# Properties predicted by machine learning

We ran ML-r2SCAN on Ca4Eu3Zn6Ga10Pd2 in I4/mmm and found that its absorption of a small sphere in water (700 to 1350 nm) is 5.0 μm²/μm³. When Y2CuAl8 in P4/mmm is calculated with ML-r2SCAN, the absorption of a small sphere in water (700 to 1350 nm) is 5.3 μm²/μm³. We ran ML-r2SCAN on Pt8ScSi6Sr3 in Pmm2 and found that its absorption of a small sphere in water (700 to 1350 nm) is 6.6 μm²/μm³. We ran ML-r2SCAN on Au2Ba3Pt7 in R-3m and found that its absorption of a small sphere in water (700 to 1350 nm) is 3.7 μm²/μm³. We ran ML-r2SCAN on Ge12InRh4Yb7 in P4/m and found that its absorption of a small sphere in water (700 to 1350 nm) is 6.2 μm²/μm³. We ran ML-r2SCAN on Ag8Cu4Sr in I4/mmm and found that its absorption of a small sphere in water (700 to 1350 nm) is 2.0 μm²/μm³. When AuGeSi2Te4 in P3m1 is calculated with ML-r2SCAN+rVV10, the absorption of a small sphere in water (700 to 1350 nm) is 3.3 μm²/μm³. When Hf4MnPtRh6 in P4/nmm is calculated with ML-r2SCAN, the absorption of a small sphere in water (700 to 1350 nm) is 4.9 μm²/μm³. When BC2V3 in I4/mmm is calculated with ML-r2SCAN, the absorption of a small sphere in water (700 to 1350 nm) is 5.5 μm²/μm³. When Ag8GeAl4 in Amm2 is calculated with ML-r2SCAN, the absorption of a small sphere in water (700 to 1350 nm) is 3.1 μm²/μm³. We ran ML-r2SCAN on CoPt3V4 in I4/mmm and found that its absorption of a small sphere in water (700 to 1350 nm) is 3.5 μm²/μm³. When Hf2In5Pd3Ru4 in Pmmn is calculated with ML-r2SCAN, the absorption of a small sphere in water (700 to 1350 nm) is 4.9 μm²/μm³.